Surrogate-model predictions

crystal; functional; remark; W_sep [J m-2]
cubic Ta(100) on top of tetragonal BaCu2O2(101); ML-predicted r²SCAN+rVV10; this method failed a lab check: work of separation; 1.8
CoAl(110) on top of NiGe(111); ML-predicted r²SCAN+rVV10; this method has passed no lab check, and failed one on pairs that react; 3
cubic Co2FeAl(100) on top of cubic Ca(111); ML-predicted r²SCAN+rVV10; -; 2.6
cubic PdCu3(100) on top of tetragonal HfH2(112); ML-predicted r²SCAN+rVV10; -; 2.9
hexagonal NbAu2(11-20) on top of orthorhombic TiGe2(111); ML-predicted r²SCAN+rVV10; -; 2.6
Pd(001) on top of Ti-terminated Ti5Si3(10−11); ML-predicted r²SCAN+rVV10; this method has passed no lab check, and failed one on pairs that react; 5
F-43m BP(110) on P63mc PbI2(0001); ML-predicted r²SCAN+rVV10; -; 0.2
Cmcm Pd3S(111) on P212121 BaSiO3(001); ML-predicted r²SCAN+rVV10; this method failed a lab check: work of separation; 0.9